According to ML-r2SCAN+rVV10, amorphous Hf60Sc28Zr12 oxide (remark: a learned potential made the glass) has an energy of formation from the elements of -3.7 eV atom⁻¹.
According to ML-r2SCAN, Au2Rb8O(100) surface (space group Cmmm) has a surface energy σ of 0.1 J/m².